Estimated by a model fitted to DFT

Ag on Al's site next to Fe on Al's site in α-Al2O3 (space group R-3c) was studied in estimated HSE06, where its pairing energy for Ag_Al (q = 0) + Fe_Al (q = +2) -> (Ag_Al–Fe_Al) (q = +2) (positive = bound) equals 0.45 eV. Within ML-estimated HSE06, As migration by the interstitial mechanism in BeO (space group P63mc) (wurtzite, charge 0) is found to have a migration barrier of 1.21 eV. A nearest-neighbor H_i–Zr_Ga pair in wurtzite gallium nitride was studied in estimated HSE06, where its pairing energy for neutral defects (positive = bound) equals 1.94 eV. A nearest-neighbor Nb_Zn–Ag_Zn pair in B4 zinc oxide was studied in ML-predicted HSE06, where its pairing energy for Ag_Zn (q = -1) + Nb_Zn (q = +1) -> (Ag_Zn–Nb_Zn) (q = 0) (positive = bound) equals 0.66 eV. Within ML-predicted HSE06, Sb on In's site next to Y on In's site in zinc-blende InP (space group F-43m) (remark: shallow levels aren't counted) is found to have a (+1/+2) CTL above the VBM of 0.82 eV. Interstitial cobalt (Co_i) diffusion in ordered crystalline IGZO (q=+3) was studied in surrogate r²SCAN, where its migration barrier equals 1.23 eV. Interstitial arsenic (As_i) diffusion in garnet YAG (q=-1) was studied in estimated r²SCAN, where its migration barrier equals 0.74 eV. A nearest-neighbor Li_i–Si_Ge pair in rutile germania was studied in ML-estimated HSE06, where its pairing energy for Si_Ge (q = 0) + Li_i (q = +1) -> (Si_Ge–Li_i) (q = +1) (positive = bound) equals 0.08 eV. A nearest-neighbor F_i–Ti_Ga pair in monoclinic gallium(III) oxide was studied in surrogate HSE06 (remark: shallow levels aren't counted), where its (0/+1) CTL above the VBM equals 0.78 eV. A nearest-neighbor O_i–Ta_Y pair in cubic yttria (space group Ia-3) was studied in ML-predicted HSE06 (remark: shallow levels aren't counted), where its (0/+2) CTL above the VBM equals 1.48 eV. Ca on Hf's site next to Ca on Hf's site in monoclinic HfO2 (space group P21/c) was studied in ML-predicted HSE06, where its pairing energy for Ca_Hf (q = -1) + Ca_Hf (q = 0) -> (Ca_Hf–Ca_Hf) (q = -1) (positive = bound) equals 1.07 eV. A nearest-neighbor P_Si–B_Si pair in zincblende SiGe (ordered alloy structure) was studied in ML-predicted HSE06, where its pairing energy for neutral defects (positive = bound) equals 1.38 eV. Within ML-estimated HSE06, a nearest-neighbor Mg_Si–Mg_Si pair in sinoite (disilicon dinitride oxide) is found to have a pairing energy for Mg_Si (q = 0) + Mg_Si (q = 0) -> (Mg_Si–Mg_Si) (q = 0) (positive = bound) of 2.17 eV. Within ML-estimated HSE06, migration of the F_As–Va_As pair in zincblende aluminum arsenide (q=+3) is found to have a migration barrier of 2.49 eV. Within ML-predicted HSE06, a nearest-neighbor Te_Si–O_Si pair in c-silicon (remark: shallow levels aren't counted) is found to have a (+1/+2) CTL below the CBM of 0.8 eV. Within ML-estimated HSE06, a nearest-neighbor N_i–Li_i pair in cubic diamond (carbon) is found to have a pairing energy for Li_i (q = +1) + N_i (q = 0) -> (Li_i–N_i) (q = +1) (positive = bound) of 1.78 eV. Within ML-estimated HSE06, a nearest-neighbor Si_O–Nb_Cu pair in cuprite (copper(I) oxide) is found to have a pairing energy for Nb_Cu (q = 0) + Si_O (q = 0) -> (Nb_Cu–Si_O) (q = 0) (positive = bound) of 0.38 eV. Within ML-estimated HSE06, a nearest-neighbor Cr_i–Fe_Zr pair in monoclinic zirconium dioxide (space group P21/c) (remark: shallow levels aren't counted) is found to have a (−2/−1) CTL above the VBM of 4.48 eV. Within estimated HSE06, a nearest-neighbor Cl_i–Sr_Zn pair in zincblende zinc selenide is found to have a pairing energy for Sr_Zn (q = 0) + Cl_i (q = -1) -> (Sr_Zn–Cl_i) (q = -1) (positive = bound) of 0.34 eV. Within surrogate HSE06, a nearest-neighbor Fe_i–Te_Se pair in 2H-tungsten diselenide is found to have a pairing energy for E_F at the VBM (positive = bound) of 0 eV. A nearest-neighbor Va_Si–Lu_Hf pair in hafnon (hafnium silicate) was studied in ML-estimated HSE06 (remark: shallow levels aren't counted), where its (+1/+2) CTL above the VBM equals 0 eV. Within estimated HSE06, a nearest-neighbor Y_Ga–Mo_Ga pair in CuAu-type InGaAs2 (ordered alloy structure) is found to have a pairing energy for Mo_Ga (q = +1) + Y_Ga (q = 0) -> (Mo_Ga–Y_Ga) (q = +1) (positive = bound) of 0.03 eV. Within surrogate HSE06, a nearest-neighbor Ti_Sn–Ta_Sn pair in rutile tin dioxide is found to have a pairing energy for Ta_Sn (q = +1) + Ti_Sn (q = 0) -> (Ta_Sn–Ti_Sn) (q = +1) (positive = bound) of 0.16 eV. A nearest-neighbor O_i–Fe_i pair in h-boron nitride (space group P63/mmc) was studied in ML-HSE06, where its pairing energy for Fe_i (q = +2) + O_i (q = 0) -> (Fe_i–O_i) (q = +2) (positive = bound) equals 1.14 eV.